formula  symmetry  system  functional  swap energy ΔE_swap for two nearby atoms [eV]
lithium metavanadate  P21/c, No. 14  Li–V exchange defect, charge: 0  ML-r2SCAN+rVV10  2.6
Zr3Si  P42/n, No. 86  pair of Si_Zr and Zr_Si antisite defects, charge: 0  ML-r²SCAN  3.2
YNi12B6  R-3m, No. 166  pair of B_Ni and Ni_B antisite defects, charge: 0  ML-r²SCAN  2.2
PbGe7  P-43m, No. 215  pair of Pb_Ge and Ge_Pb antisite defects, charge: 0  ML-r²SCAN  0.4
CaNiIn4  Cmcm, No. 63  pair of In_Ni and Ni_In antisite defects, charge: 0  ML-r²SCAN  1.5
Pd3MoGa3  Pnma, No. 62  pair of Mo_Ga and Ga_Mo antisite defects, charge: 0  ML-r²SCAN  1.4
CaTi8S16  P-3m1, No. 164  pair of Ti_S and S_Ti antisite defects, charge: 0  ML-r2SCAN+rVV10  5.3
W3B2  P4/mbm, No. 127  pair of B_W and W_B antisite defects, charge: 0  ML-r²SCAN  7.2
BaSn3  R-3m, No. 166  pair of Sn_Ba and Ba_Sn antisite defects, charge: 0  ML-r²SCAN  1.6
Ni2InSi2  I4/mmm, No. 139  pair of In_Si and Si_In antisite defects, charge: 0  ML-r²SCAN  1.3
barium zinc oxide  Pnma, No. 62  pair of Ba_Zn and Zn_Ba antisite defects, charge: 0  ML-r²SCAN  3.4
rhodium monosilicide  P213, No. 198  pair of Rh_Si and Si_Rh antisite defects, charge: 0  ML-r²SCAN  3.3
InAlSb2  I-42d, No. 122  pair of Al_In and In_Al antisite defects, charge: 0  ML-r2SCAN+rVV10  0.1
Al5O6(AsO4)  P2/m, No. 10  pair of Al_As and As_Al antisite defects, charge: 0  ML-r²SCAN  1.7
Co8OsS8  Fm-3m, No. 225  pair of Co_Os and Os_Co antisite defects, charge: 0  ML-r²SCAN  1.2
scandium(III) oxide  Pbcn, No. 60  pair of O_Sc and Sc_O antisite defects, charge: 0  ML-r²SCAN  10.7